Machine-learning estimates, not calculations

Compound	Functional	Remark	Work of interfacial separation [J m-2]
hexagonal YCu$_{5}$(0001) deposited on hexagonal CrSb(0001)	ML-r²SCAN+rVV10	-	2.15
cubic ZrB$_{12}$(110) deposited on cubic CuI(110)	ML-r²SCAN+rVV10	this method failed a lab check: work of separation	1.36
tetragonal MnGa(001) deposited on trigonal PtSe$_{2}$(0001)	ML-r²SCAN+rVV10	-	1.93
TaN(11-20) (P-62m) deposited on cubic LaCd(100)	ML-r²SCAN+rVV10	-	3.31